Surrogate-model predictions

ML-predicted HSE06 gives the Re_Al-H_i complex in α-Al2O3 a pair binding energy (Re_Al(+1) + H_i(+1) → Re_Al–H_i(+2)) of -0.25 eV.

ML-estimated HSE06 predicts that a complex of Li at an interstitial site and an extra Li atom between lattice sites at nearest-neighbour separation in baddeleyite-type HfO2 has a binding energy evaluated at the conduction band's bottom of 0.21 eV.

surrogate HSE06 predicts that the Na-on-Si substitution and N at a site normally held by O side by side in α-quartz SiO2 has a binding energy in the neutral charge state of 3.61 eV.

ML-HSE06 predicts that C on O's site next to interstitial Li in monoclinic ZrO2 has a binding energy (positive if they attract) (Fermi level at mid-gap) of -0.26 eV.

surrogate HSE06 predicts that a nearest-neighbor pair of Sr on the Si site and C in place of one N atom in β-Si3N4 has a fixed-charge binding energy for C_N(+1) + Sr_Si(+2) → C_N–Sr_Si(+3) of 2.13 eV.

ML-predicted HSE06 gives Sc on the Ge sublattice immediately neighbouring Ni at an interstitial site in quartz-type GeO2 a E_B (neutral) of 2.57 eV.

estimated HSE06 predicts that the B_Ga-Mn_i complex in zinc-blende GaAs has a binding energy (positive if they attract) (B_Ga(0) + Mn_i(+1) → B_Ga–Mn_i(+1)) of 0.23 eV.

ML-HSE06 gives one Al atom in place of a host Mg atom as a nearest neighbour of Sr at a site normally held by Mg in rock-salt MgO a binding energy of the +1 complex of 0.06 eV.

surrogate HSE06 gives one N atom in an interstitial position paired with one Zn atom in place of a host Si atom at nearest-neighbour distance in diamond cubic Si (Fd-3m) a complex binding energy for total charge +1 of 1.51 eV.